Estimates, from a fitted model

Columns: ML-estimated average atomic volume [Å³/atom]; ML-estimated enthalpy of formation [eV/atom]; ML-estimated thermal conductivity [W/(cm K)]; ML-estimated Debye temperature [kelvin]
Sb10Se3 | 28.9 -0.12 0.0099 192
KO₆TeV | 14.80 -1.87 0.0265 354
BiPdSn₄ | 25.0 -0.25 0.182 178
Cd₂Co₂H₂O₁₁P₂ | 10.57 -1.79 0.0249 425
HgI₄Na₂ | 39.6 -0.96 0.00431 89.0
LiNa₅O₂Se | 16.58 -1.47 0.0280 399
B₈BaCa₃Nd₂O₁₉ | 11.73 -3.16 0.0226 476
EuSiTeH3O7 | 11.37 -2.07 0.0238 375
Rh₃Si (R3̄c) | 13.26 -0.55 0.146 367
RbTa3Ni4O12 | 11.81 -2.29 0.0347 435
Co₈Pt (I4/mmm) | 11.73 -0.05 0.69 407
B₄PrZr | 11.85 -0.81 0.463 721
H₆C₃Br₃N₂ | 14.07 -0.13 0.0159 197
C₃Rh | 10.46 0.44 0.406 511
CoP₂.₉₇As₀.₀₃ | 14.29 -0.45 0.228 638
LiCoBP2O11 | 12.30 -1.99 0.0311 444